Mo(100)/GaSe monolayer junction / ML-r²SCAN+rVV10 with HSE06 band edges (remark: this method failed a lab check) / electron barrier: 1.6 eV
Cd(10-10)/BiOBr monolayer junction / ML-r²SCAN+rVV10 with HSE06 band edges (remark: this method failed a lab check) / electron barrier: -0.4 eV
Au(110)/PbI2 monolayer junction / ML-r²SCAN+rVV10 with HSE06 band edges (remark: this method failed a lab check) / electron barrier: 0.1 eV
Ir(100)/h-BN monolayer junction / ML-r²SCAN+rVV10 with HSE06 band edges (remark: this method failed a lab check) / electron barrier: 3.8 eV